TiSb2/AlGaN2(0001) interface by ML-r²SCAN with HSE06 band edges (remark: this method failed a lab check) → electron barrier height 1.11 eV